# Approximate values from a learned model (not first-principles results)

formula & space group & case & functional & remark & result \\
\hline
As8Se7 & P-3m1 & - & ML-r2SCAN+rVV10 & - & estimated E_gap 0.00 eV \\
ZrMo2 (111)/indium vanadate (011) & - & - & ML-r2SCAN+rVV10 & this method failed a lab check & work of separation 3.33 J/m^2 \\
Ca(001) on BaWO4(101) (scheelite structure) & - & - & ML-r2SCAN+rVV10 & this method failed a lab check & work of separation 0.69 J/m^2 \\
vanadium aluminum carbide (0001) contact on scandium disilicate (110) & - & - & ML-r2SCAN+rVV10 with HSE06 band edges & this method failed a lab check & barrier height Φ_Bn 1.22 eV \\
trigonal NaLi2YAs2 & P-3m1 & - & ML-r2SCAN, quasi-harmonic to first order & - & r2SCAN-calculated average linear thermal expansivity at T = 300 K 21.2 ×10⁻⁶ K⁻¹ \\
aluminum arsenide (110)/copper aluminum diselenide (110) heterostructure & - & - & ML-r2SCAN+rVV10 with HSE06 band edges & - & VBO (AlAs − CuAlSe2) 0.22 eV \\
tetragonal ordered NaGa0.5Al0.5Te2 & I-4 & - & ML-r2SCAN+rVV10 & - & electron effective mass m* 0.51 m0 \\
zinc oxide (0001)B/barium carbonate (001) heterostructure, lattice match 2 & - & - & ML-r2SCAN+rVV10 with HSE06 band edges & - & VBO (ZnO − BaCO3) 1.12 eV \\
orthorhombic SrEr2O4 & Pnma & at 300 K & ML-r2SCAN+rVV10 & - & κ_lat without phonon-isotope scattering 5.7 W/(m·K) \\
tetragonal Li4InO2F3 & I41/a & - & ML-DFT-r2SCAN & - & total (electronic + ionic) dielectric constant 8.7 \\
monoclinic Sc7V3N9 (101) surface & P21/m & - & ML-DFT-r2SCAN & - & surface energy γ 1.59 J/m^2 \\
rhombohedral KAl3As2O10 (10-14) surface & R-3m & - & ML-DFT-r2SCAN & - & ionisation energy 6.66 eV \\
AuSn on ZnO(000-1) & - & - & ML-DFT-r2SCAN & - & interfacial energy 0.91 J/m^2 \\
orthorhombic Li3AlAs2 (112) surface & Ibam & from the bulk band edges & ML-DFT-HSE06 & - & ionisation energy 4.20 eV \\
Sn0.59Al0.22In0.11Zn0.08O1.75 glass & - & - & ML-r2SCAN+rVV10 & a learned potential made the glass & per-atom formation energy -2.03 eV/atom \\
tetragonal Au2AlBSe4 & I-4 & at 300 K & ML-DFT-r2SCAN & - & κ_lat without phonon-isotope scattering 0.46 W/(m·K) \\